# Approximate values from a learned model for possibly hypothetical materials

SnCaP2 in Cmce, orthorhombic was studied in ML-DD-r2SCANH with spin-orbit coupling, where its estimated band gap equals 1.4 eV.
Within ML-DFT-HSE06, PuP3Rh3F27 in P2_12_12_1, orthorhombic is found to have an estimated band gap of 2.8 eV.